ML estimates for possibly hypothetical materials (not first-principles results)

Crystal	Space group	Case	Functional	Remark	Transition level ε(+/0) measured from the VBM [eV]
RbDyS<sub>2</sub>	R-3m	substitutional Ca on the Rb site	ML-HSE06	further charges may be stable; 4f levels left out	3.18
RaGaC2S2N3	I4mm	N on S's site	ML-r²SCAN with HSE06 band edges	further charges may be stable	0.59
RuGa<sub>2</sub>	Fddd	substitutional Si on the Ga site	ML-HSE06	further charges may be stable	0.58
Cs<sub>2</sub>NpW<sub>3</sub>O<sub>12</sub>	R-3m	substitutional Cl on the O site	ML-HSE06	further charges may be stable	2.01
Li<sub>5</sub>AsO<sub>5</sub>	C2/m	Li self-interstitial	ML-r²SCAN with HSE06 band edges	further charges may be stable	4.26
Sr<sub>3</sub>SiO	Cccm	Si-on-O antisite	ML-DD-RSH-CAM	further charges may be stable	0.20
alphaII-VO(PO<sub>4</sub>)	-	interstitial Li atom	ML-r²SCAN+rVV10 with HSE06 band edges	further charges may be stable	2.19
Sr3B2S6	C2/c	Si on B's site	ML-DD-RSH-CAM	further charges may be stable	2.31